## Ni(001) on a V-terminated V₃Si(001) substrate
ML-r2SCAN+rVV10 results
remark: this method failed a lab check
work of separation W_sep: 4.87 J/m²

## Tl(0001) on a TiAl-terminated Ti₃AlN(001) substrate
ML-r2SCAN+rVV10 results
remark: this method failed a lab check
work of separation W_sep: 1.55 J/m²

## Re(0001) on a TiO2-terminated SrTiO₃(001) substrate
ML-r2SCAN+rVV10 results
remark: this method failed a lab check
work of separation W_sep: 1.79 J/m²

## CuZn(110) on Sr-ended SrSnO3(010) (orthorhombic perovskite structure)
ML-r2SCAN+rVV10 results
remark: this method failed a lab check
work of separation W_sep: 0.81 J/m²

## In(101) on a NiSi(111) substrate
ML-r2SCAN+rVV10 results
remark: this method failed a lab check
work of separation W_sep: 1.83 J/m²

## La(001) on a Sn-terminated CaSnO₃(010) substrate
ML-r2SCAN+rVV10 results
remark: this method failed a lab check
work of separation W_sep: 3.84 J/m²

## Al(001) on a ZnTiO₃(0001) substrate
ML-r2SCAN+rVV10 results
remark: this method failed a lab check
work of separation W_sep: 1.22 J/m²

## Ta(110) on a Si-terminated Ti₃SiC₂(0001) substrate
ML-r2SCAN+rVV10 results
remark: this method failed a lab check
work of separation W_sep: 5.00 J/m²

## Ru(0001) on a Ti₂N(101) substrate
ML-r2SCAN+rVV10 results
remark: this method failed a lab check
work of separation W_sep: 3.93 J/m²

## Ir(111) on Zr-ended ZrB2(0001) (aluminium diboride structure)
ML-r2SCAN+rVV10 results
remark: this method failed a lab check
work of separation W_sep: 6.09 J/m²

## Nb(110) on a Ta₂O₅(100) substrate
ML-r2SCAN+rVV10 results
remark: this method failed a lab check
work of separation W_sep: 2.40 J/m²

## Re(0001) on a CoSi₂(111) substrate
ML-r2SCAN+rVV10 results
remark: this method failed a lab check
work of separation W_sep: 4.30 J/m²

## Ce(111) on MgO(001) (rock salt structure)
ML-r2SCAN+rVV10 results
remark: this method failed a lab check
work of separation W_sep: 0.81 J/m²

## Al(111) on a PtCoO₂(11−20) substrate
ML-r2SCAN+rVV10 results
remark: this method failed a lab check
work of separation W_sep: 3.10 J/m²

## Ce(001) on an IrSi(010) substrate
ML-r2SCAN+rVV10 results
remark: this method failed a lab check
work of separation W_sep: 3.87 J/m²

## Ir(001) on a Li₂O(111) substrate
ML-r2SCAN+rVV10 results
remark: this method failed a lab check
work of separation W_sep: 1.17 J/m²